Surrogate-model predictions

Within estimated HSE06 hybrid DFT, B<sub>Si</sub>–C<sub>i</sub> in β-trisilicon tetranitride (remark: shallow levels aren't counted) is found to have a (-2/-3) charge transition level above the VBM of 4.69 eV. Within ML-HSE06 hybrid DFT, Ca<sub>In</sub>–Mg<sub>Ga</sub> in CuAu-type InGaAs<sub>2</sub> (ordered mixed crystal) (remark: shallow levels aren't counted) is found to have a (-1/-2) charge transition level above the VBM of 0.28 eV.